At the ML-r²SCAN level, Zn₉Ni₄₃Ge₅Rh (P4/mmm) shows an Im ε_inter at ħω = 1 eV of 60.

According to ML-r²SCAN+rVV10 shifted to the HSE06 gap, Mg₂TeI₂ (R3̄m) has a η_max of an ideal 0.5 μm thick solar cell (direct transitions only) of 0.6 %.